Compound & Space group & Case & Functional & Migration energy [eV] \\
\hline
NiV$_{2}$C$_{2}$ & Immm & diffusion of interstitial C, path: the easiest & ML-r2SCAN on a learned potential's paths & 1.17 \\